These calculated values have been blurred a little, so none is exact

Formula	Case	Functional	Defect-pair binding energy for Sc_Hf(-1) + W_Hf(0) → Sc_Hf–W_Hf(-1) [eV]
monoclinic HfO2	tungsten replacing a hafnium atom beside scandium at a hafnium site	approximate HSE06	0.3